Surrogate-model predictions

4H-SiC, Sb at a site normally held by C and a vacancy on the Si sublattice side by side by ML-predicted HSE06 → neutral complex dissociation energy 5.98 eV
monoclinic ZrO2, Re on Zr's site next to interstitial Ni by surrogate HSE06 (remark: shallow levels aren't counted) → (-2/-3) level measured from the valence band maximum 5.01 eV
silicon, F on Si's site next to N on Si's site by surrogate HSE06 (remark: shallow levels aren't counted) → transition level above valence band (+1/0) 0.78 eV
polar orthorhombic HfO2, C at an O site next to Na at a Hf site by ML-HSE06 (remark: shallow levels aren't counted) → transition level above valence band (+5/+3) 1.19 eV